Machine-learning estimates

## tetragonal Co4Ni5Al [P4/mmm, #123]
ML-r2SCAN meta-GGA results
reflectance (650 nm): 65 %